Task: estimate the ML-r²SCAN result for La15Ge18Pd2Pt12Au6 (P4/mmm).
Answer: C$_{12}$ 77 GPa

Task: estimate the ML-r²SCAN+rVV10 result for In$_{2}$Ag$_{2}$Se$_{3}$S (C2).
Answer: C$_{12}$ 48 GPa

Task: estimate the ML-r²SCAN result for RhCaBaSe$_{4}$ (I4mm).
Answer: C$_{12}$ 37 GPa

Q: What does ML-r²SCAN give for AgGa$_{2}$Ca$_{5}$ (Pm)?
A: The C$_{12}$ is 22 GPa.

Task: estimate the ML-r²SCAN+U result for TiPb$_{2}$PoO$_{6}$ (Pbcn).
Answer: C$_{12}$ 51 GPa

Task: estimate the ML-r²SCAN result for Ni$_{7}$Co$_{12}$Tm$_{2}$ (P$\bar{6}$).
Answer: C$_{12}$ 133 GPa

Q: What does ML-r²SCAN give for Mo$_{4}$TaTi (P4/mmm)?
A: The C$_{12}$ is 148 GPa.

Q: What does ML-r²SCAN give for MnPd5In2 (Fmmm)?
A: The C$_{12}$ is 120 GPa.